Estimated by a model fitted to DFT

{"formula": "Ag(111) on CoSi(110) (FeSi structure)", "xc": "surrogate r2SCAN+rVV10", "remark": "this method has passed no lab check, and failed one on pairs that react", "interfacial cleavage energy [J m⁻²]": 2.07}
{"formula": "orthorhombic SrCaSn(001)/orthorhombic Li2PdO2(011)", "xc": "surrogate r2SCAN+rVV10", "work of separation (WoS) [J m⁻²]": 0.78}